Estimates from a network trained on simulations

Within ML-r²SCAN+U, V2MnSr3O9 (P6_3mc) is found to have a vibrational free energy (600 K) of -74 meV/atom.
the GaAs/Al0.5Ga0.5As0.75P0.25 interface (substrate: InP(110)) was studied in ML-HSE06 + spin-orbit coupling, where its predicted second layer's gap equals 1.32 eV.
AlPt3Sc (Cmmm) was studied in ML-DFT (r2SCAN), where its interband ε2 (1 eV) equals 30.9.
CsP4 (P4_12_12) was studied in ML-r²SCAN + spin-orbit coupling, where its conduction spin splitting equals 1.3 meV.